Neural-network predictions for possibly hypothetical materials:

an ML model of the study of a defect (r²SCAN, against HSE06's band edges) run on cubic indium phosphide in F-43m, No. 216, B_i center (remark: further charges may be stable) finished: defect formation energy E_f (E_F at midgap, most favorable chemical potentials) = 4.20 eV